an ML model of a dielectric-dependent hybrid + SOC gives the interface of LaGa<sub>0.5</sub>Sc<sub>0.5</sub>O<sub>3</sub> with CaZr<sub>0.25</sub>Sn<sub>0.75</sub>O<sub>3</sub>, (001) orientation, at the in-plane lattice constant of LSAT (remark: this method failed a lab check) a valence band offset E<sub>v</sub>(first layer) − E<sub>v</sub>(second layer) of 0.7 eV.
an ML model of a dielectric-dependent hybrid + SOC predicts that the interface of Ba<sub>0.5</sub>Pb<sub>0.5</sub>HfO<sub>3</sub> with K<sub>0.5</sub>Ag<sub>0.5</sub>TaO<sub>3</sub>, (001) orientation, at the in-plane lattice constant of Ca<sub>0.5</sub>Pb<sub>0.5</sub>HfO<sub>3</sub> (remark: this method failed a lab check) has a valence band offset E<sub>v</sub>(first layer) − E<sub>v</sub>(second layer) of 0.4 eV.
an ML model of a dielectric-dependent hybrid + SOC predicts that the interface of β-Al<sub>1.25</sub>In<sub>0.5</sub>Ga<sub>0.25</sub>O<sub>3</sub> with β-Al<sub>1.25</sub>Ga<sub>0.75</sub>O<sub>3</sub>, (010) orientation, at the in-plane lattice constant of β-Al<sub>0.5</sub>In<sub>0.5</sub>GaO<sub>3</sub> (remark: this method failed a lab check) has a valence band offset E<sub>v</sub>(first layer) − E<sub>v</sub>(second layer) of -0.1 eV.
an ML model of a dielectric-dependent hybrid + SOC predicts that the interface of Sr<sub>0.5</sub>Pb<sub>0.5</sub>TiO<sub>3</sub> with KTa<sub>0.25</sub>Nb<sub>0.75</sub>O<sub>3</sub>, (001) orientation, at the in-plane lattice constant of BaTiO<sub>3</sub> (remark: this method failed a lab check) has a valence band offset E<sub>v</sub>(first layer) − E<sub>v</sub>(second layer) of 0.9 eV.
an ML model of a dielectric-dependent hybrid + SOC predicts that the interface of Ba<sub>0.5</sub>Sr<sub>0.5</sub>Hf<sub>0.25</sub>Ge<sub>0.75</sub>O<sub>3</sub> with KTaO<sub>3</sub>, (001) orientation, at the in-plane lattice constant of AgSbO<sub>3</sub> (remark: this method failed a lab check) has a valence band offset E<sub>v</sub>(first layer) − E<sub>v</sub>(second layer) of 0.3 eV.
an ML model of a dielectric-dependent hybrid + SOC predicts that β-Al1.5Ga0.5O3/β-Al0.75In0.25GaO3 on β-Ga2O3(010) (remark: this method failed a lab check) has a valence band offset E<sub>v</sub>(first layer) − E<sub>v</sub>(second layer) of -0.1 eV.
an ML model of a dielectric-dependent hybrid + SOC predicts that the interface of Sr<sub>0.5</sub>Ca<sub>0.5</sub>SnO<sub>3</sub> with CaTiO<sub>3</sub>, (001) orientation, at the in-plane lattice constant of LSAT (remark: this method failed a lab check) has a valence band offset E<sub>v</sub>(first layer) − E<sub>v</sub>(second layer) of -0.8 eV.
an ML model of a dielectric-dependent hybrid + SOC predicts that the interface of Ba<sub>0.5</sub>Sr<sub>0.5</sub>Ti<sub>0.5</sub>Ge<sub>0.5</sub>O<sub>3</sub> with SrTiO<sub>3</sub>, (001) orientation, at the in-plane lattice constant of SrTiO<sub>3</sub> (remark: this method failed a lab check) has a valence band offset E<sub>v</sub>(first layer) − E<sub>v</sub>(second layer) of -0.2 eV.
an ML model of a dielectric-dependent hybrid + SOC gives the interface of PbTi<sub>0.25</sub>Ge<sub>0.75</sub>O<sub>3</sub> with LaAl<sub>0.75</sub>Sc<sub>0.25</sub>O<sub>3</sub>, (001) orientation, at the in-plane lattice constant of Ba<sub>0.5</sub>Sr<sub>0.5</sub>TiO<sub>3</sub> (remark: this method failed a lab check) a valence band offset E<sub>v</sub>(first layer) − E<sub>v</sub>(second layer) of 0.9 eV.
an ML model of a dielectric-dependent hybrid + SOC predicts that the interface of BiGaO<sub>3</sub> with LaAlO<sub>3</sub>, (001) orientation, at the in-plane lattice constant of KTaO<sub>3</sub> (remark: this method failed a lab check) has a valence band offset E<sub>v</sub>(first layer) − E<sub>v</sub>(second layer) of 0.8 eV.
an ML model of a dielectric-dependent hybrid + SOC gives the interface of PbTiO<sub>3</sub> with CaTiO<sub>3</sub>, (001) orientation, at the in-plane lattice constant of LaScO<sub>3</sub> (remark: this method failed a lab check) a valence band offset E<sub>v</sub>(first layer) − E<sub>v</sub>(second layer) of 1.0 eV.
an ML model of a dielectric-dependent hybrid + SOC gives the interface of YLuO<sub>3</sub> with SrHfO<sub>3</sub>, (001) orientation, at the in-plane lattice constant of Ba<sub>0.5</sub>Pb<sub>0.5</sub>TiO<sub>3</sub> (remark: this method failed a lab check) a valence band offset E<sub>v</sub>(first layer) − E<sub>v</sub>(second layer) of 1.0 eV.